Output of a DFT surrogate (not calculations).

* InxAl1−xP (x = 0.625)/AlAs1−xSbx (x = 0.25) heterojunction on GaAs(001): ML-HSE06 with spin–orbit coupling (remark: this method failed a lab check) VBM of In0.625Al0.375P relative to AlAs0.75Sb0.25 -0.59 eV
* tetragonal Sr3Cr5Se15 (#127), (110) slab: ML-DFT-r2SCAN E_surf 0.39 J/m2
* Al3Ga8Ag2Te3S13 (P-3), interstitial H: an ML model of the study of a defect (r²SCAN, against HSE06's band edges) (remark: further charges may be stable) defect formation enthalpy at mid-gap EF under the growth conditions most favourable to the defect 1.10 eV
* hexagonal Na3As (#185): ML-r²SCAN+rVV10 (remark: without LO-TO splitting) highest-frequency Γ mode without LO–TO splitting 207 1/cm
* rhombohedral Rh3AuIn4 (#166): ML-DFT-r2SCAN free-carrier plasma frequency 5.30 eV
* monoclinic C7H6S4 (#14): ML-r²SCAN and r²SCAN+rVV10 ε_inf 3.74
* melt-quenched amorphous Si0.41La0.28Al0.22Sc0.09O1.705: ML-DFT-r2SCAN (remark: a learned potential made the glass) formation energy -3.29 eV per atom
* Nb3Co8Zn (R3m): ML-DFT-r2SCAN modulus of rigidity 68 GPa
* monoclinic Ta4Si3S16 (#12): ML-r²SCAN+rVV10 E_f -0.87 eV per atom
* Hg0.125Cd0.875S0.9375Se0.0625/InP heterojunction on InP(001): ML-HSE06 with spin–orbit coupling (remark: this method failed a lab check) CBM of InP relative to Hg0.125Cd0.875S0.9375Se0.0625 0.33 eV
* tetragonal Ba2ZnFe2Cl7 (#113): ML-r²SCAN+U modulus of rigidity 12.1 GPa
* monoclinic C10H8B2N4F4 (#12): ML-DFT-r2SCAN electronic dielectric permittivity εel (r2SCAN meta-GGA) 3.01
* amorphous Si60Ta24La16 oxynitride with 50% N: ML-r²SCAN+rVV10 (remark: a learned potential made the glass) mass density (ρ) 5.23 g/cc
* tetragonal Ta3V2Cr5Pt10 (#99): ML-DFT-r2SCAN E_f -0.55 eV per atom
* RhGaN2(100) [Pmc21] [wurtzite (11-20)] with a Sr3P2O8(01-12) overlayer: ML-r²SCAN+rVV10 with HSE06 band edges VBM of Sr3P2O8 relative to RhGaN2 -2.77 eV
* melt-quenched amorphous Si0.48B0.22Na0.18Y0.12O1.56: ML-r²SCAN with HSE06's shift (remark: a learned potential made the glass; this method failed a lab check) estimated optical band gap (Tauc) 6.65 eV
* BaO2H2(001) covered by TiRu(111): ML-r²SCAN+rVV10 (remark: this method failed a lab check) work per unit area to separate the interface into two free surfaces 1.66 J/m2
* Ag3Ba on an a-HfO2 substrate: ML-DFT-r2SCAN (remark: a learned potential made the glass; this method failed a lab check) Φm,eff 3.33 eV
* melt-quenched amorphous Ge13Se21Te66: ML-r²SCAN with HSE06's shift (remark: a learned potential made the glass; this method failed a lab check) estimated optical band gap (Tauc) 0.71 eV
* InGaAs2(112) [zincblende (110)] covered by Rh2P(111): ML-r²SCAN+rVV10 with HSE06 band edges (remark: this method failed a lab check) electron injection barrier 0.09 eV
* orthorhombic Al5As3S3 (#25), gallium substitutional on aluminum (Ga(Al)), in the growth that favours it most: ML-r²SCAN with HSE06 band edges (remark: further charges may be stable) formation energy with the Fermi level at midgap 0.09 eV
* orthorhombic AgNbP2O6(P2O7) (#19), zinc interstitial (Zn(i)): an ML model of the study of a defect (r²SCAN, against HSE06's band edges, with one trapped carrier's self-interaction removed) (remark: further charges may be stable) defect formation enthalpy at mid-gap EF under the growth conditions most favourable to the defect 1.44 eV
* ZrPd3 on InGaP2(001): ML-DFT-r2SCAN areal energy density of the interface 0.83 J/m2
* Zr3Ti4Nb2N8 (P-4m2): ML-DFT-r2SCAN estimated electronic band gap 0.00 eV